Machine-learning estimates for materials that may not exist (not calculations).

## orthorhombic Sr$_{3}$Ca$_{2}$Rh in Immm, No. 71
ML-DFT-r2SCAN results
ε$_{2}$^inter(0.75 eV): 36

## cubic SrZrRh$_{2}$ in Fm-3m, No. 225
ML-DFT-r2SCAN results
ε$_{2}$^inter(0.75 eV): 58

## tetragonal ScRhCu$_{4}$ZnAl in P4/mmm, No. 123
ML-DFT-r2SCAN results
ε$_{2}$^inter(0.75 eV): 38

## rhombohedral Pt$_{3}$Al$_{2}$Se$_{2}$ in R-3m, No. 166
ML-DFT-r2SCAN results
ε$_{2}$^inter(0.75 eV): 28

## tetragonal Sr$_{15}$La$_{4}$Ni$_{7}$Ag$_{3}$ in I4/mcm, No. 140
ML-DFT-r2SCAN results
ε$_{2}$^inter(0.75 eV): 42

## rhombohedral Sr$_{2}$Mg$_{9}$Ag$_{10}$Au$_{21}$ in R3m, No. 160
ML-DFT-r2SCAN results
ε$_{2}$^inter(0.75 eV): 78

## Yb5Pt2 in C2/c
ML-DFT-r2SCAN results
ε$_{2}$^inter(0.75 eV): 53

## orthorhombic In$_{2}$FeCo$_{6}$Sb$_{2}$Pt$_{4}$ in Cmm2, No. 35
ML-DFT-r2SCAN results
ε$_{2}$^inter(0.75 eV): 40